Machine-learning estimates, not calculations

{"compound": "MgPd(110) (Pm-3m) deposited on LaPt2(110) (Fd-3m)", "method": "ML-predicted r²SCAN+rVV10", "W_sep [J/m^2]": 2.37}
{"compound": "TaN(10-11) (P-6m2) deposited on NiCl2(0001) (R-3m)", "method": "ML-predicted r²SCAN+rVV10", "remark": "this method failed a lab check: work of separation", "W_sep [J/m^2]": 0.61}
{"compound": "Pm-3m FeNi3(100) on I4/mcm Ta5Ge3(110)", "method": "ML-predicted r²SCAN+rVV10", "W_sep [J/m^2]": 5.03}
{"compound": "Ta(110) (Im-3m) deposited on Zr5Te4(110) (I4/m)", "method": "ML-predicted r²SCAN+rVV10", "W_sep [J/m^2]": 2.11}
{"compound": "BaAu2O4(112) (I41/a) deposited on RuSi(110) (P213)", "method": "ML-predicted r²SCAN+rVV10", "W_sep [J/m^2]": 3.96}
{"compound": "NiGe(011)–Nb(110) interface", "method": "ML-predicted r²SCAN+rVV10", "remark": "this method has passed no lab check, and failed one on pairs that react", "W_sep [J/m^2]": 3.39}
{"compound": "TiSb2(112) (I4/mcm) deposited on BeO(0001)A (P63mc)", "method": "ML-predicted r²SCAN+rVV10", "remark": "this method failed a lab check: work of separation", "W_sep [J/m^2]": 1.52}
{"compound": "Zr2Ni(101) (I4/mcm) deposited on MgCl2(0001) (P-3m1)", "method": "ML-predicted r²SCAN+rVV10", "remark": "this method failed a lab check: work of separation", "W_sep [J/m^2]": 0.39}
{"compound": "Pnnm InS(100) on Pnma GeSe(100)", "method": "ML-predicted r²SCAN+rVV10", "W_sep [J/m^2]": 0.21}
{"compound": "PtAl(110) (P213) deposited on BN(110) (F-43m)", "method": "ML-predicted r²SCAN+rVV10", "remark": "this method failed a lab check: work of separation", "W_sep [J/m^2]": 1.56}
{"compound": "Bi3Se4(0001) (R-3m) deposited on PaN(111) (Fm-3m)", "method": "ML-predicted r²SCAN+rVV10", "W_sep [J/m^2]": 3.2}
{"compound": "Ru(10-11) (P63/mmc) deposited on BaMg2P2(0001) (P-3m1)", "method": "ML-predicted r²SCAN+rVV10", "remark": "this method failed a lab check: work of separation", "W_sep [J/m^2]": 2.35}
{"compound": "Si(110) (Fd-3m) deposited on MgBr2(0001) (P-3m1)", "method": "ML-predicted r²SCAN+rVV10", "W_sep [J/m^2]": 0.18}
{"compound": "PtCoO2(0001) (R-3m) deposited on BaMg2Sb2(0001) (P-3m1)", "method": "ML-predicted r²SCAN+rVV10", "remark": "this method failed a lab check: work of separation", "W_sep [J/m^2]": 3.26}
{"compound": "Pmmn Cu3Ge(100) on P-62m TaN(10-10)", "method": "ML-predicted r²SCAN+rVV10", "W_sep [J/m^2]": 2.91}
{"compound": "PtSi(011) (Pnma) deposited on Ag(110) (Fm-3m)", "method": "ML-predicted r²SCAN+rVV10", "W_sep [J/m^2]": 1.99}
{"compound": "MgGeAs2(110) (I-42d) deposited on AgGaSe2(110) (I-42d)", "method": "ML-predicted r²SCAN+rVV10", "W_sep [J/m^2]": 1.18}
{"compound": "HfIr3(111) (Pm-3m) deposited on VIr3(111) (Pm-3m)", "method": "ML-predicted r²SCAN+rVV10", "W_sep [J/m^2]": 6.45}
{"compound": "KTbS2(0001) (R-3m) deposited on CaZn2P2(0001) (P-3m1)", "method": "ML-predicted r²SCAN+rVV10", "W_sep [J/m^2]": 0.33}
{"compound": "Fm-3m Co2MnAl(100) on Pbca PdSe2(001)", "method": "ML-predicted r²SCAN+rVV10", "remark": "this method failed a lab check: work of separation", "W_sep [J/m^2]": 2.22}
{"compound": "Cu(111) (Fm-3m) deposited on ScRh3(100) (Pm-3m)", "method": "ML-predicted r²SCAN+rVV10", "W_sep [J/m^2]": 3.82}
{"compound": "NiSi2(111) (Fm-3m) deposited on CoSi2(110) (Fm-3m)", "method": "ML-predicted r²SCAN+rVV10", "W_sep [J/m^2]": 2.46}
{"compound": "K2S(110) (Fm-3m) deposited on CaF2(110) (Fm-3m)", "method": "ML-predicted r²SCAN+rVV10", "W_sep [J/m^2]": 0.83}
{"compound": "Ce(111) on ZrO2(001) (baddeleyite structure)", "method": "ML-predicted r²SCAN+rVV10", "remark": "this method failed a lab check: a work of adhesion's change between two substrates", "W_sep [J/m^2]": 2.1}